compound, functional, unrelaxed work of separation [J/m²]
monolayer WS2 on In(101), ML-r2SCAN+rVV10, 0.40
monolayer GaS on TaN(100), ML-r2SCAN+rVV10, 2.09
monolayer HfSe2 on Pd(111), ML-r2SCAN+rVV10, 1.23
1L-SnSe on an AuAl₂(111) electrode, ML-r2SCAN+rVV10, 1.16
1L-GeSe on a HfTe₂ electrode, ML-r2SCAN+rVV10, 0.31
1L-WSSe (Se side down) on a TiC(100) electrode, ML-r2SCAN+rVV10, 0.42
monolayer SnSe2 on Sb(0001), ML-r2SCAN+rVV10, 0.30
1L-MoSSe (S side down) on a WSi₂(110) electrode, ML-r2SCAN+rVV10, 1.08
1L-SnSe on a graphite electrode, ML-r2SCAN+rVV10, 0.35
1L-SnSe on a Pt(110) electrode, ML-r2SCAN+rVV10, 3.30
1L-MoS₂ on a Ta(110) electrode, ML-r2SCAN+rVV10, 2.43
monolayer Sb2Te3 on TiSe2, ML-r2SCAN+rVV10, 0.27
1L-WSSe (Se side down) on a VN(100) electrode, ML-r2SCAN+rVV10, 0.51
monolayer MoSSe (S side down) on VTe2, ML-r2SCAN+rVV10, 0.30
1L-HfSe₂ on an Au(100) electrode, ML-r2SCAN+rVV10, 0.66
monolayer Sb2Te3 on NbC(100), ML-r2SCAN+rVV10, 0.68
1L-h-BN on a Mg(10-10) electrode, ML-r2SCAN+rVV10, 0.20
1L-MoSe₂ on a ZrTe₂ electrode, ML-r2SCAN+rVV10, 0.27
monolayer GaS on HfN(100), ML-r2SCAN+rVV10, 1.91
1L-PdS₂ on a W(111) electrode, ML-r2SCAN+rVV10, 5.79
1L-SnO on a CuZn(110) electrode, ML-r2SCAN+rVV10, 0.91
1L-Bi₂Te₃ on a 1T-TaS₂ electrode, ML-r2SCAN+rVV10, 0.28
1L-ZrS₃ on an Ir(111) electrode, ML-r2SCAN+rVV10, 2.01